formula	symmetry	method	spectral reflectance R(λ) at 550 nm [%]
BaIrZn3	Pm-3m	ML-r2SCAN meta-GGA	29.6
ScBaMnCo3	P-6m2	ML-r2SCAN meta-GGA	52.4
Mg7In4Mo	P-3m1	ML-r2SCAN meta-GGA	70.1
Y6NbZn	Fmmm	ML-r2SCAN meta-GGA	53.0
Ti4Co3Ir	R-3m	ML-r2SCAN meta-GGA	50.4
Pd2CuNi4	R-3m	ML-r2SCAN meta-GGA	67.9
CaN2Sb2	I4/mmm	ML-r2SCAN meta-GGA	39.1
Y2Co3NiP4	P-4m2	ML-r2SCAN meta-GGA	43.7
Ba3Hf2ZrAs6	C2/m	ML-r2SCAN meta-GGA	36.9
In6AuGa	Pmmn	ML-r2SCAN meta-GGA	85.6
Mg6AuIn2	P-62m	ML-r2SCAN meta-GGA	78.5
Y2Ir3Zn	Cm	ML-r2SCAN meta-GGA	54.2
BaIn2Ge2	P-3m1	ML-r2SCAN meta-GGA	48.9
NbCuIn	I4mm	ML-r2SCAN meta-GGA	47.9
Mg3Al8Ga4Cu3Ge4	Immm	ML-r2SCAN meta-GGA	66.7
Ba2PdAs	P2_1/m	ML-r²SCAN+rVV10	38.3
Sr6Si3Ir2C9	C2/m	ML-r2SCAN meta-GGA	31.3
LaPt5Sb	R-3	ML-r2SCAN meta-GGA	57.8
Ba5AgIn2	I4/mcm	ML-r2SCAN meta-GGA	53.1
CsBa4Cu5BiSbP3	Amm2	ML-r²SCAN+rVV10	35.7
YSnAu	Pmma	ML-r2SCAN meta-GGA	54.6
Y2Ge3	P4/mbm	ML-r2SCAN meta-GGA	55.9
BaLa2Pt4Ga2	C2/m	ML-r2SCAN meta-GGA	44.6
RuAg4S2	R-3m	ML-r2SCAN meta-GGA	43.7
NiB2	P-3m1	ML-r²SCAN+rVV10	47.2
LaMn2GaSi	I4mm	ML-r2SCAN meta-GGA	49.4
BaSc4BeSi3	C2	ML-r2SCAN meta-GGA	45.0
CaYZn2	Amm2	ML-r2SCAN meta-GGA	58.9
La6CO3Pt2	P4mm	ML-r2SCAN meta-GGA	28.8
MgNiGe2	Cmmm	ML-r2SCAN meta-GGA	53.1
Zn4SbPTe2	P2/m	ML-r2SCAN meta-GGA	39.0
Mg8Pd2Ga	Immm	ML-r2SCAN meta-GGA	71.0